About these data: all values are estimated by a machine-learned model of the named method and are neither calculated nor measured. Some random noise has been added.

Density functional theory with ML-predicted r2SCAN puts the interfacial segregation energy for the ScSi (CrB type)/Ge(110) interface with an interstitial Cr atom (remark: an idealized interface) at -2.46 eV.
When a substitutional Se atom at the interface between amorphous Sc0.9Hf0.1O1.55 and Si(001) (remark: an idealized interface; a learned potential made the glass) is treated with ML-predicted r2SCAN, the dopant segregation energy is -1.2 eV.
Estimated relaxed work of separation (impurity left on the energetically preferred surface) for the interface between Cd(0001) and SiC(110) (zinc blende structure) containing 3.7e14 F atoms per square centimetre (remark: not checked against measurements) (ML-predicted r2SCAN): 1.26 J/m².
ML-predicted HSE06 predicts the neutral complex binding energy for the nearest-neighbour configuration of O at an interstitial site and Mn substituting for Ge in germanium to be 1.2 eV.
As for WSe2 (P63/mmc) containing Nb at an interstitial site and an extra Na atom between lattice sites as nearest neighbours, the neutral-pair binding energy (positive when the pair is more stable than its separate neutral parts) with ML-predicted HSE06 comes out at 0.4 eV.
ML-predicted r2SCAN predicts the work of adhesion (energy per area to part the interface into relaxed surfaces, leaving the impurity where the energy is lower) for Co(0001) on WSi2(001) (molybdenum disilicide structure) with Ti at an areal density of 6.5 nm^-2 where the two meet (remark: not checked against measurements) to be about 4.24 J/m².
For a dopant-vacancy complex of composition Ga2C2V in germanium, the vacancy-dopant cluster binding energy (amount by which the neutral cluster lies below all its isolated neutral parts) expected from ML-predicted HSE06 is about 1.6 eV.
The entry for NbGe2 (CrSi2 type) on Si(001) with an extra Ag atom between lattice sites at the interface (remark: an idealized interface) records the ML-predicted r2SCAN dopant segregation energy as -1.85 eV.
The ML-predicted r2SCAN functional places the relaxed work of separation (cost per unit area of detaching the film, with the impurity on the more favourable face) for Rh(111)/antifluorite-type Li2O(111) with Ti impurities at 3.7e14 cm⁻² between film and substrate (remark: not checked against measurements) at 1.8 J/m².
System: Br substituting for Si adjacent to substitutional H in silicon (remark: all defects neutral); functional: ML-predicted HSE06; defect-pair binding energy: 3.4 eV.
ML-predicted HSE06 | the Zn_i defect and Se substituting for Si in adjacent positions in the SiGe lattice | binding energy (cost of moving the two defects far apart, all species neutral) | 1.8 eV
For the interface between Cu(111) and B-ended ZrB2(0001) (aluminium diboride structure) containing 6.6 Ti atoms per square nanometre (remark: not checked against measurements), ML-predicted r2SCAN gives the impurity-modified work of separation as 3.2 J/m².
Estimated neutral-state binding energy for the nearest-neighbour configuration of one Pd atom in place of a host Si atom and Re occupying one Ge site in SiGe (ML-predicted HSE06): 0.8 eV.
